Surrogate-model predictions

Formula; Symmetry; Case; Theory; Remark; Result
hexagonal boron nitride; -; Na_B–Sn_B; surrogate HSE06; shallow levels aren't counted; trap level E_t − E_v (-2/-1) 5.05 eV
monoclinic zirconium(IV) oxide; -; Nb_Zr–W_Zr; ML-HSE06; -; complex binding energy (energy released on pairing) for (Nb_Zr-W_Zr) (q = -1) formed from Nb_Zr (q = -1) + W_Zr (q = 0) 0.1 eV
Ga2O3 (gallium sesquioxide); C2/m, monoclinic; vacancy-assisted diffusion of substitutional Ni on Ga sites, β-phase, -2 charge state; ML-HSE06; -; migration barrier 2.33 eV
cubic scandium sesquioxide; -; Nb_Sc–Co_i; surrogate HSE06; shallow levels aren't counted; trap depth E_c − E_t (+1/+2) 1.88 eV
4H-carborundum; -; Ga_C–O_C; surrogate HSE06; -; complex binding energy (energy released on pairing) for (Ga_C-O_C) (q = -1) formed from Ga_C (q = -1) + O_C (q = 0) 0.98 eV
GaN (gallium mononitride); -; P_Ga–v_Ga; estimated HSE06; shallow levels aren't counted; trap depth E_c − E_t (-1/0) 1.55 eV
rhombohedral LaAlO3; R-3c; As on O's site next to a vacancy of O; ML-predicted HSE06; -; complex binding energy (energy released on pairing) for Fermi energy at the conduction band edge 0.6 eV
theta-aluminum(III) oxide; C2/m, monoclinic; In_Al–N_O; ML-estimated HSE06; -; complex binding energy (energy released on pairing) for neutral defects 0.05 eV
AlN (aluminium nitride); -; Be_Al–N_i; ML-estimated HSE06; shallow levels aren't counted; donor ionization energy (0/+1) 4.24 eV
Si (elemental silicon); -; As_Si–Mn_i; ML-HSE06; -; complex binding energy (energy released on pairing) for neutral defects 0.36 eV
Si2N2O; Cmc21; Sc migration by the interstitial mechanism, orthorhombic, charge +3; surrogate r2SCAN; -; migration barrier 1.02 eV
HfZrO4; Pc; Ag on Hf's site next to As on Zr's site, an ordered alloy; estimated HSE06; shallow levels aren't counted; trap depth E_c − E_t (-4/-2) 1.71 eV
YF3 (yttrium(III) fluoride); Pnma, orthorhombic; As interstitial migration, orthorhombic, +1 charge state; ML-HSE06; -; migration barrier 1.02 eV
CaF2; Fm-3m; La migration by the interstitial mechanism, fluorite-type, charge +3; estimated HSE06; -; migration barrier 2.2 eV
α-quartz SiO2; P3221; Se on O's site next to Te on O's site; ML-HSE06; -; complex binding energy (energy released on pairing) for (Se_O-Te_O) (q = +3) formed from Se_O (q = +1) + Te_O (q = +2) 0.4 eV
Co (cobalt metal); P6_3/mmc, hexagonal; vacancy-assisted diffusion of substitutional vanadium on Co sites, hcp; ML-r2SCAN; -; migration barrier 0.8 eV
MgO (magnesium monoxide); -; Sc_Mg–Mn_i; ML-HSE06; -; complex binding energy (energy released on pairing) for (Sc_Mg-Mn_i) (q = +3) formed from Sc_Mg (q = +1) + Mn_i (q = +2) -0.9 eV
zinc-blende Si0.5Ge0.5; -; Ga_Si–La_Si, an ordered alloy; surrogate HSE06; shallow levels aren't counted; trap depth E_c − E_t (-1/0) 0.69 eV
CdTe (cadmium(II) telluride); -; Ag_Cd–Na_Cd; surrogate HSE06; -; complex binding energy (energy released on pairing) for (Ag_Cd-Na_Cd) (q = 0) formed from Ag_Cd (q = 0) + Na_Cd (q = -1) + h⁺ 0.17 eV
2H-tungsten(IV) selenide; P6_3/mmc, hexagonal; Si_Se–N_i; ML-estimated HSE06; shallow levels aren't counted; acceptor ionization energy (-1/0) 1.05 eV
monoclinic HfO2; P21/c; vacancy of Hf next to interstitial N; surrogate HSE06; -; complex binding energy (energy released on pairing) for (v_Hf-N_i) (q = +1) formed from v_Hf (q = -1) + N_i (q = +2) 4.51 eV
tetragonal rutile tin(IV) oxide; -; Ga_O–Li_Sn; ML-HSE06; -; complex binding energy (energy released on pairing) for neutral defects 7.06 eV
zinc-blende AlAs; F-43m; Zn on Al's site next to a vacancy of As; ML-predicted HSE06; shallow levels aren't counted; trap level E_t − E_v (0/+2) 0.6 eV
beta-trisilicon tetranitride; -; Ga_N–I_N; ML-predicted HSE06; shallow levels aren't counted; trap depth E_c − E_t (+1/+2) 2.89 eV